AcNbO4 (C2/c), S_{O} defect by ML-r2SCAN with HSE06 band edges (remark: further charges may be stable) → charge-state transition level (+1/0) referenced to the VBM 1.6 eV
CoMo3P4 (Pm) by ML-r2SCAN+rVV10 → ΔHf -0.6 eV atom⁻¹
Ca4Nb2O9(001) slab (P-1), from the bulk band edges by ML-DFT-HSE06 → E_vac − E_VBM 6.2 eV
a-ZnAlSiOx (Zn:Al:Si = 53:36:11) by ML-r2SCAN+rVV10 (remark: a learned potential made the glass) → energy of formation ΔEf -2.4 eV atom⁻¹
Ge3Mo10O20Sn2 (Fddd) by ML-r2SCAN+U → shear modulus G 46 GPa
IrLa2Si2 (C2/m) by ML-DFT-r2SCAN → ωp 2.3 eV
film of orthorhombic Ba2ZnBi2 (010) on hexagonal molybdenum ditelluride (0001) by ML-r2SCAN+rVV10 (remark: this method failed a lab check) → work of separation W_sep 0.4 J m⁻²
a-Hf-Si-O-N (cation ratio Hf:Si = 87:13, N/(N+O) = 0.05) by ML-r2SCAN with HSE06's shift (remark: a learned potential made the glass; this method failed a lab check) → estimated Tauc band gap 4.9 eV
a-AlPbSiOx (Al:Pb:Si = 72:23:5) by ML-r2SCAN with HSE06's shift (remark: a learned potential made the glass; this method failed a lab check) → estimated Tauc band gap 4.1 eV
scandium phosphide/germanium (110) stack by ML-DFT-r2SCAN → interfacial energy γ 0.8 J m⁻²
MgIn2O4 (Fd-3m), In and Mg on each other's sites, charge: 0 by ML-DFT-r2SCAN → close anti-site pair energy 0.6 eV
dimolybdenum boride/H-terminated diamond (110) stack by ML-r2SCAN with HSE06 band edges (remark: this method failed a lab check) → Schottky barrier Φn 4.8 eV
ZnNiV2O7 (P21/c), neutral O vacancy, O-rich by ML-r2SCAN+U → formation energy E_f 3.9 eV
Ge3Mn10Mo3O31(120) slab (P4/m), from the bulk band edges by ML-DFT-HSE06 → E_vac − E_VBM 7.4 eV
Cr3S8TlV2(010) slab (P2_1/c) by ML-DFT-r2SCAN → E_surf 0.6 J m⁻²
BaAu2GaSi (P4/nmm) by ML-DFT-r2SCAN → estimated energy gap 0.0 eV
B2Pa5W4 (Cmmm) by ML-DFT-r2SCAN → shear modulus G 59 GPa
Al2Dy3Mg7Rh4Y (Cm) by ML-DFT-r2SCAN → shear modulus G 30 GPa
a-ZrLaSrOx (Zr:La:Sr = 43:33:24) by ML-r2SCAN+rVV10 (remark: a learned potential made the glass) → Young's modulus 88 GPa
ZnMnAl4Se8 (Pmc21) by ML-DFT-r2SCAN → high-frequency dielectric constant ε∞ (r2SCAN) 5.5
M-fergusonite praseodymium orthoniobate by ML-DFT-r2SCAN (remark: without LO-TO splitting) → highest optical phonon frequency at Γ 809 cm⁻¹
NiZnSn2 (P-3m1) by ML-DFT-r2SCAN → ωp 6.6 eV
Na6Ba3Zr26N39 (P3), (10-10) surface by ML-DFT-PBEsol → WF 3.5 eV
niobium carbide (100)/1L zirconium disulfide contact by ML-r2SCAN+rVV10 with HSE06 band edges (remark: this method failed a lab check) → Schottky barrier Φn 0.3 eV